Neural-network predictions for real and hypothetical materials (not first-principles results):

crystal, space group, theory, remark, result
glassy Te0.3Ge0.29Se0.26Sn0.15, -, ML-r2SCAN+rVV10, a learned potential made the glass, density 5.4 g/cm³
amorphous Ti77Mg23 oxynitride with 13% N, -, ML-r2SCAN+rVV10, a learned potential made the glass, Young's modulus 136 GPa
Ti4CoIr, R-3m, ML-r2SCAN meta-GGA, -, bulk modulus 163 GPa
glassy Se0.36Te0.35Si0.2Ge0.09, -, ML-r2SCAN with HSE06's shift, a learned potential made the glass; this method failed a lab check, estimated Tauc gap 1.1 eV